Estimated by a model fitted to DFT

We ran estimated HSE06 on a nearest-neighbor pair of a Se_Te substitution and Cl replacing a Te atom in zinc-blende ZnTe and found that its binding energy evaluated at the conduction band's bottom is 0.22 eV.
When Ga on Al's site next to Sn on Al's site in α-Al2O3 is calculated with surrogate HSE06, the binding energy with the Fermi level at the valence band's top is -0.13 eV.
We ran estimated HSE06 on tantalum at a hafnium site beside strontium in place of one zirconium atom in HfZrO4 [Pc] (an ordered alloy) and found that its energy lowering upon pairing, Sr_Zr(-2) + Ta_Hf(-3) → Sr_Zr–Ta_Hf(-5) is -0.5 eV.
When the first-neighbour pair formed by Be at a site normally held by Mg and Br occupying one O site in rock-salt MgO is calculated with ML-predicted HSE06, the binding energy for E_F pinned at mid-gap is 1.23 eV.
When In at a site normally held by Ge in the first coordination shell of an interstitial Cl atom in germanium is calculated with ML-HSE06, the complex binding energy with E_F at the valence band's top is 0.59 eV.
When Ge on Si's site next to W on Si's site in diamond cubic Si [Fd-3m] is calculated with surrogate HSE06, the binding energy (positive if they attract) (Ge_Si(0) + W_Si(+2) → Ge_Si–W_Si(+2)) is 0.11 eV.
We ran ML-HSE06 on C on As's site next to Fe on Ga's site in zinc-blende GaAs and found that its binding energy in the neutral charge state is 0.05 eV.
When a nearest-neighbor pair of a Co_i interstitial and substitutional N on the O sublattice in hexagonal La2O3 [P-3m1] is calculated with ML-estimated HSE06, the binding energy of the complex formed via N_O(-1) + Co_i(+2) → N_O–Co_i(+1) is 0.82 eV.